Estimates, from a fitted model

For each compound: ML-estimated lattice thermal conductivity [W/mK]; ML-estimated linear expansion coefficient [10⁻⁶/K]
ZrCo0.91SbIr0.09: 10.4 8.3
Pt1.64Fe0.36P: 2.89 11.5
Al1 Br3 Pr3: 2.08 16.5
Bi2SmZn2: 2.50 13.4
Nb0.8CoSb0.4Ga0.6: 7.5 8.7
CuCd0.95Zr0.05InMn3: 3.10 16.1
tetragonal As3 Ru1 (space group P4_2/mnm): 9.4 8.2
Ni1 Pb1 Ru2: 4.54 11.2
Pr0.675Ho0.225Cu4Sb12: 0.99 13.9
As2 Cd2 Yb1: 2.41 14.1
Sn0.81Sb0.19Au: 1.20 16.1
Ni2 Te2 Tl1: 1.83 19.3
Nb0.85Ni0.2Co0.8Sb: 3.41 9.6
tetragonal Cr1 Cu1 Te2 (space group I-42d): 1.68 10.4
Li1 P1 Yb1: 3.69 17.5
Cu0.9Ag0.1InTe2 (space group I-42d): 3.01 8.9
In3 Os1: 2.37 10.1
Sn2Sb2Te5: 0.52 18.8
orthorhombic Bi6 In2 Sr5 (space group Pnma): 0.66 18.7
Se7 Sn1 Y4: 1.27 12.8
Nb0.817Cl0.043CoSb: 3.85 9.3
Ta0.85CoSb0.97P0.03: 3.10 8.8
Pr0.882Eu0.018Fe4Sb12: 1.27 13.2
As1 Pt1 Se1: 4.89 10.6